Q: What does ML-HSE06 hybrid DFT give for KRb3NdAgF8 [Pmn21] (remark: 4f levels left out)?
A: The estimated band gap is 4.99 eV.

Task: estimate the ML-G0W0 with spin-orbit coupling result for Mg2CdTeS2 [Cmc21].
Answer: estimated band gap 3.65 eV

Task: estimate the ML-HSE06 hybrid DFT result for Sr2Mn2O5 [Pbam].
Answer: estimated band gap 3.00 eV

Q: What does ML-HSE06 hybrid DFT give for Sr2VGaO6 [I4/m]?
A: The estimated band gap is 3.09 eV.